Values estimated by a neural network for materials that may not exist (not simulated directly).

crystal	space group	case	functional	result
Ca2CoSn	Pnma	(101) surface	an ML model of the study of adsorption in HSE06 (starting from r2SCAN's structures)	E_ads(S) from HSE06 -2.8 eV
Cu₃Te₄	I-43m	(100) slab	ML-r2SCAN	ΔE_ads(CO) at the r²SCAN level -0.5 eV
Ni₂₁Sb₂P₆	Fm-3m	(211) slab	an ML model of the study of adsorption in HSE06 (starting from r2SCAN's structures)	E_ads(H) from HSE06 -0.8 eV
Mg₂ZrIn₂N₄	Fd-3m	(100) slab	ML-RPBE	ΔE_C (RPBE) 3.4 eV
Co₃Se₄Ni₂Si₆	Cmmm	(111) slab	ML-RPBE	ΔE_N (RPBE) 0.4 eV
Mg₇Ti₆Sb₄PdS₁₄	P4/mmm	(103) slab	ML-r2SCAN	ΔE_ads(NH₃) at the r²SCAN level -1.2 eV
ordered TlTe₀.₅S₀.₅	P2₁/c	(10-2) slab	ML-r2SCAN	r²SCAN ΔE_ads(H) 0.5 eV
Mg₂Pt₃Sn₂	P-4m2	(110) slab	ML-RPBE	ΔE_H (RPBE) -0.3 eV